| compound | space group | functional | reflectance (633 nm) [%] |
|---|---|---|---|
| Ag6AlCu2 | P-1 | ML-r2SCAN | 86.0 |